Machine-learning estimates, not calculations

| compound | system | method | remark | -3/-4 transition level relative to the CBM (downward) [eV] |
|---|---|---|---|---|
| zircon-type HfSiO4 | nearest-neighbor pair of tantalum substituting for hafnium and tantalum in place of one hafnium atom | estimated HSE06 | shallow levels aren't counted | 0.42 |